ML-r2SCAN predicts that a Ba6 Cu1 Ir1(10-10) slab in P-31c has an E_surf of 0.34 J m-2.

ML-r2SCAN predicts that a HfNi2Ga contact on InP(110) has an areal energy density of the interface of 0.34 J m-2.

ML-r2SCAN on a learned potential's paths predicts that Al migration by the interstitial mechanism in Al3In3Pd2 in Pm-3m (path: the easiest) has an E_m of 0.53 eV.

an ML model of a dielectric-dependent hybrid with spin–orbit coupling predicts that β-(Al0.625Ga0.375)2O3/β-Al0.75In0.25GaO3 on β-Al0.75Ga1.25O3(−201) (remark: this method failed a lab check) has an E_c(β-Al0.75In0.25GaO3) - E_c(β-Al1.25Ga0.75O3) of -0.58 eV.

ML-r2SCAN gives Ir3 Rh3 V2 in Amm2 a bulk modulus B_0 of 314 GPa.

ML-r2SCAN gives Ca2 O2 P3 Sc4 in I4/mmm an α_V/3 at 300 K of 11.4 ppm/°C.

ML-r2SCAN+rVV10 gives In3 Se4 Y1 in Cm an estimated energy gap of 0.84 eV.

ML-RPBE gives an Al3 C4 Hf2(0001) slab in P63/mmc a RPBE adsorption energy of O of -1.40 eV.

ML-HSE06 with spin–orbit coupling gives In0.5Al0.25Ga0.25As/In0.75Ga0.25P on InAs(001) (remark: this method failed a lab check) an E_v(In0.5Al0.25Ga0.25As) - E_v(In0.75Ga0.25P) of 0.15 eV.

ML-r2SCAN predicts that Be on the Al site in aluminium nitride in P63mc (remark: further charges may be stable) has a (0/−) CTL above the VBM of 1.19 eV.

ML-r2SCAN gives La3Rh4Sn4 in I-43m a bulk modulus B_0 of 104 GPa.

ML-HSE06 gives O32 Se7 Te8 W1 in P1 an estimated energy gap of 3.80 eV.

ML-r2SCAN predicts that a MgRh contact on AlAs(001) has an areal energy density of the interface of 0.28 J m-2.

ML-r2SCAN predicts that a neutral La vacancy defect in Al5 Au13 In9 La6 Ru1 in P-6m2 (La-rich regime) has a formation energy E_f of 3.82 eV.

ML-r2SCAN gives La2 Pt2 Sr1 Zn2 in P-1 a plasma frequency of 2.84 eV.

ML-r2SCAN predicts that Li2 O6 Pa1 Ta1 in R3 has a direction-averaged phonon thermal conductivity of the isotopically pure crystal at 300 K from the Boltzmann transport equation with r2SCAN of 4.6 W/mK.

ML-r2SCAN gives the (10-11) surface of Gd6TeO12 in R-3 a valence band maximum below the vacuum level of 5.42 eV.

ML-r2SCAN+rVV10 predicts that Ac4 Ga1 Sb1 Te2 in P2/m has a bulk modulus B_0 of 50.2 GPa.

ML-r2SCAN+rVV10 predicts that Co1 Nd3 O1 in Pm-3m has a bulk modulus B_0 of 79 GPa.

an ML model of a dielectric-dependent hybrid with spin–orbit coupling predicts that β-Al0.75In0.5Ga0.75O3/β-AlGaO3 on β-Ga2O3(−201) (remark: this method failed a lab check) has an E_c(β-AlGaO3) - E_c(β-Al0.75In0.5Ga0.75O3) of 0.63 eV.

ML-HSE06 with spin–orbit coupling predicts that Zn0.875Cd0.125Se/AlP on Zn0.875Cd0.125Se(001) (remark: this method failed a lab check) has an E_c(AlP) - E_c(Zn0.875Cd0.125Se) of -0.16 eV.

ML-r2SCAN+rVV10 with HSE06 band edges gives the P42/mnm MoO2(100)/Pnma LaInO3(100) interface (remark: this method failed a lab check) a Schottky barrier height for electrons of 1.48 eV.

ML-r2SCAN gives Cr2Te3MoO18 in C2 a clamped-ion permittivity ε_∞ computed with the r2SCAN functional of 4.26.

ML-r2SCAN gives Al1 Na2 S2 in P1 a direction-averaged phonon thermal conductivity of the isotopically pure crystal at 300 K from the Boltzmann transport equation with r2SCAN of 1.16 W/mK.

ML-r2SCAN predicts that Fe3 In2 Sc1 Te12 in C2/m has a modulus of rigidity of 15.1 GPa.

ML-r2SCAN gives Al1 Ca2 Ga1 Ir1 O6 in C2 a direction-averaged phonon thermal conductivity of the isotopically pure crystal at 300 K from the Boltzmann transport equation with r2SCAN of 4.2 W/mK.

ML-PBEsol gives a Bi1 Mg1 Pd1(110) slab in F-43m a work function of 4.28 eV.

ML-r2SCAN predicts that K6 O12 Pt1 Sr4 Zr1 in C2/m has an effective mass of electrons of 17.8 mₑ.

ML-r2SCAN predicts that a neutral Rh vacancy defect in Ce2 Ga1 Rh2 in C2/c (Rh-rich regime) has a formation energy E_f of 1.98 eV.

ML-r2SCAN gives Ba7 Be4 Li2 O18 W2 in P4/ncc (remark: without LO-TO splitting) a highest Γ-point phonon frequency of 955 cm-1.

ML-r2SCAN+U predicts that KBi3O4Cl2 in Cmcm (remark: without LO-TO splitting) has a highest Γ-point phonon frequency of 586 cm-1.

ML-r2SCAN with HSE06 band edges predicts that Ba on Mg's site in RbMgF3 in P63/mmc (remark: further charges may be stable) has a (0/−) CTL above the VBM of 8.76 eV.